Machine-learning estimates, not calculations

zinc-blende aluminum arsenide, diffusion of arsenic-site gallium via arsenic vacancies, 2- charge state | ML-estimated r2SCAN | migration barrier: 2.57 eV
4H-silicon carbide, diffusion of carbon-site tin via carbon vacancies, 1- charge state | ML-predicted r2SCAN | migration barrier: 5.09 eV
rhombohedral yttrium oxyfluoride, diffusion of interstitial carbon, neutral charge state | ML-estimated HSE06 | migration barrier: 1.66 eV
rock-salt titanium monocarbide, diffusion of titanium-site arsenic via titanium vacancies | estimated r2SCAN | migration barrier: 4.77 eV
zinc-blende indium(III) phosphide, diffusion of interstitial sulfur, 2- charge state | estimated HSE06 | migration barrier: 1.19 eV
corundum aluminium oxide, diffusion of interstitial chromium, neutral charge state | ML-r2SCAN | migration barrier: 3.1 eV
cuprite dicopper oxide, diffusion of interstitial beryllium, neutral charge state | ML-predicted r2SCAN | migration barrier: 0.73 eV
bixbyite indium sesquioxide, diffusion of interstitial phosphorus, 3+ charge state | ML-estimated r2SCAN | migration barrier: 1.61 eV
zinc-blende ZnTe, diffusion of interstitial tungsten, 4+ charge state | estimated r2SCAN | migration barrier: 1.5 eV
tetragonal stannous oxide, diffusion of interstitial titanium, 1+ charge state | ML-predicted r2SCAN | migration barrier: 1.12 eV
β-gallia, diffusion of interstitial vanadium, 5+ charge state | ML-HSE06 | migration barrier: 1.4 eV
tetragonal zirconium oxide, diffusion of zirconium-site scandium via zirconium vacancies, 5- charge state | surrogate r2SCAN | migration barrier: 2.97 eV
fluorite-type calcium fluoride, diffusion of interstitial tantalum, 2+ charge state | surrogate HSE06 | migration barrier: 2.31 eV
zinc-blende ZnSe, diffusion of interstitial carbon, 2+ charge state | ML-r2SCAN | migration barrier: 0.86 eV
C54 titanium disilicide, diffusion of silicon-site niobium via silicon vacancies | ML-predicted r2SCAN | migration barrier: 1.54 eV
GaAs in F-43m, Ta migration by the interstitial mechanism, zinc-blende, charge +2 | ML-HSE06 | migration barrier: 1.88 eV